Surrogate-model predictions

Al2O3 (R-3c), migration of interstitial Cr, corundum, charge 0 / ML-estimated r2SCAN / migration enthalpy: 3.02 eV
AlN, 0 state of Mo on the Al site paired with a Al vacancy, wurtzite / ML-predicted r2SCAN / migration enthalpy: 3.11 eV